## amorphous Si51Ga49 oxide
ML-r2SCAN results
remark: a learned potential made the glass
dielectric constant κ (static): 6.47